Estimates for ideal, clean interfaces

cubic GeTe (111)/rhombohedral RbDyS<sub>2</sub> (0001) interface by estimated r2SCAN+rVV10 -> work of separation 0.6 J/m2
orthorhombic Hf<sub>3</sub>AlN (010)/cubic HoTl (111) interface by estimated r2SCAN+rVV10 -> work of separation 3 J/m2
Sb (0001) deposited on TiSi<sub>2</sub> (001) (C49 type) by estimated r2SCAN+rVV10 (remark: this method has passed no lab check, and failed one on pairs that react) -> work of separation 0.8 J/m2
trigonal Si<sub>3</sub>N<sub>4</sub> (10-10)/tetragonal AlInP<sub>2</sub> (112) [zincblende (110)] interface by estimated r2SCAN+rVV10 -> work of separation 2 J/m2
Pt (001) deposited on TaN (10−10) (tungsten carbide type) by estimated r2SCAN+rVV10 (remark: this method has passed no lab check, and failed one on pairs that react) -> work of separation 2.5 J/m2
CsCl-type PrHg (111)/α-Ti<sub>3</sub>AlC<sub>2</sub> (0001) interface by estimated r2SCAN+rVV10 -> work of separation 2.8 J/m2
Pnnm PtGe2(110) on R-3m NaN3(01-12) by estimated r2SCAN+rVV10 (remark: this method failed a lab check: work of separation) -> work of separation 0.3 J/m2
L21 Co<sub>2</sub>FeAl (110)/monoclinic Cu<sub>2</sub>GeSe<sub>3</sub> (010) interface by estimated r2SCAN+rVV10 (remark: this method failed a lab check: work of separation) -> work of separation 2.1 J/m2